Machine-learning estimates, not calculations

| formula | space group | system | functional | remark | result |
|---|---|---|---|---|---|
| orthorhombic NiSi | Pnma | diffusion of the Mg_Si-V_Si complex | ML-DFT-r2SCAN | - | migration barrier 1.98 eV |
| ceria (CeO2) | Fm-3m | Sc on Ce's site next to a vacancy of Ce | ML-DFT-HSE06 | - | E_bind for (Sc_Ce-V_Ce)³⁻ from Sc_Ce⁻ + V_Ce²⁻ (isolated defects minus complex) 0.42 eV |
| monoclinic ZrO2 | P21/c | Cl on O's site next to interstitial N | ML-DFT-HSE06 | shallow levels aren't counted | (4+/3+) transition level below the conduction band 4.09 eV |
| bixbyite Y2O3 | Ia-3 | diffusion of the I_O-V_O complex, +1 charge state | surrogate DFT-HSE06 | - | migration barrier 3.13 eV |
| monoclinic InGaZnO4 | P2/m | defect pair of Be on the Ga site and Mg on the Zn site (Be_Ga–Mg_Zn), ordered arrangement of the alloy atoms | estimated DFT-HSE06 | shallow levels aren't counted | acceptor ionization energy (0/−) 0.76 eV |
| β-Ga2O3 | C2/m | La on Ga's site next to Mo on Ga's site | ML-estimated DFT-HSE06 | shallow levels aren't counted | (+/0) donor level above the valence band 3.16 eV |
| GaN | - | defect pair of As on the Ga site and a N vacancy (As_Ga–V_N) | estimated DFT-HSE06 | - | E_bind for (As_Ga-V_N)⁺ from As_Ga⁰ + V_N⁺ (isolated defects minus complex) 1.6 eV |
| θ-Al2O3 | - | defect pair of Cd on the Al site and Zn on the Al site (Cd_Al–Zn_Al) | ML-estimated DFT-HSE06 | - | E_bind for Fermi level at the conduction band minimum (isolated defects minus complex) -0.52 eV |
| zinc-blende Si0.5Ge0.5 | F-43m | defect pair of a Cu interstitial and a H interstitial (Cu_i–H_i), ordered arrangement of the alloy atoms | ML-predicted DFT-HSE06 | - | E_bind for neutral pair from neutral constituents (isolated defects minus complex) 1.78 eV |
| zinc-blende ZnS | F-43m | interstitial Mn next to interstitial O | estimated DFT-HSE06 | - | E_bind for (Mn_i-O_i)⁺ from Mn_i⁺ + O_i⁰ (isolated defects minus complex) 1.12 eV |
| diamond (C) | - | defect pair of a H interstitial and a K interstitial (H_i–K_i) | ML-DFT-HSE06 | shallow levels aren't counted | (+/0) donor level above the valence band 2.34 eV |
| 4H-SiC | P63mc | defect pair of vanadium on the C site and a H interstitial | ML-estimated DFT-HSE06 | - | E_bind for (vanadium_C-H_i)⁰ from vanadium_C⁺ + H_i⁻ (isolated defects minus complex) 1.61 eV |
| anatase TiO2 | I41/amd | Al on Ti's site next to Ni on Ti's site | estimated DFT-HSE06 | shallow levels aren't counted | acceptor ionization energy (0/−) 1.04 eV |
| α-quartz SiO2 | - | defect pair of N on the O site and a Fe interstitial (N_O–Fe_i) | ML-predicted DFT-HSE06 | - | E_bind for neutral pair from neutral constituents (isolated defects minus complex) 2.68 eV |
| zinc-blende AlAs | F-43m | As on Al's site next to a vacancy of Al | estimated DFT-HSE06 | - | E_bind for (As_Al-V_Al)⁰ from As_Al⁺ + V_Al⁻ (isolated defects minus complex) 1.37 eV |
| cubic BN | F-43m | defect pair of S on the N site and Zr on the B site (S_N–Zr_B) | ML-estimated DFT-HSE06 | - | E_bind for (S_N-Zr_B)⁺ from S_N⁺ + Zr_B⁰ (isolated defects minus complex) 0.18 eV |